Surrogate-model predictions

With surrogate r²SCAN+rVV10, we obtain for hexagonal Nb2AlC(10-10) on a cubic Na2S(110) substrate (remark: this method failed a lab check: work of separation) a W_sep of 0.97 J/m².

With surrogate r²SCAN+rVV10, we obtain for Pm-3m BaSnO3(110) on F-43m NbFeSb(100) a W_sep of 2.42 J/m².

With surrogate r²SCAN+rVV10, we obtain for orthorhombic SrY2O4(001) on a cubic SrF2(111) substrate a W_sep of 0.89 J/m².

Calculations on tetragonal NbP(101) on a cubic PbS(110) substrate with surrogate r²SCAN+rVV10 (remark: this method failed a lab check: work of separation) yield a W_sep of 1.42 J/m².

With surrogate r²SCAN+rVV10, we obtain for cubic HfN(100) on a hexagonal Tc(0001) substrate a W_sep of 3.63 J/m².

With surrogate r²SCAN+rVV10, we obtain for cubic YbIn(110) on a hexagonal Ta2AlC(0001) substrate a W_sep of 3.32 J/m².

With surrogate r²SCAN+rVV10, we obtain for cubic Pb(100) on an orthorhombic RuSb2(010) substrate (remark: this method failed a lab check: work of separation) a W_sep of 1.07 J/m².

With surrogate r²SCAN+rVV10, we obtain for orthorhombic RuSb2(010) on a tetragonal HgCdTe2(112) [zincblende (110)] substrate a W_sep of 0.63 J/m².

With surrogate r²SCAN+rVV10, we obtain for an Y(0001) coating on N-terminated TaN(10−12) (tungsten carbide structure) (remark: this method has passed no lab check, and failed one on pairs that react) a W_sep of 3.93 J/m².

With surrogate r²SCAN+rVV10, we obtain for orthorhombic SrGd2O4(001) on a cubic MgTe2(110) substrate a W_sep of 0.67 J/m².

With surrogate r²SCAN+rVV10, we obtain for cubic SrTl(111) on a cubic NbN(100) substrate a W_sep of 1.22 J/m².

With surrogate r²SCAN+rVV10, we obtain for cubic Cr(100) on a trigonal Ag2F(10-10) substrate a W_sep of 2.88 J/m².

With surrogate r²SCAN+rVV10, we obtain for cubic LaRh2(111) on a cubic Cu(111) substrate a W_sep of 2.65 J/m².

Calculations on tetragonal Sr4As2O(001) on a tetragonal ZrGeO4(001) substrate with surrogate r²SCAN+rVV10 yield a W_sep of 0.99 J/m².

Calculations on cubic TbZn(110) on a hexagonal WB2(0001) substrate with surrogate r²SCAN+rVV10 yield a W_sep of 3.64 J/m².

Calculations on cubic Si(111) on an orthorhombic Ag2SiO3(010) substrate with surrogate r²SCAN+rVV10 yield a W_sep of 2.59 J/m².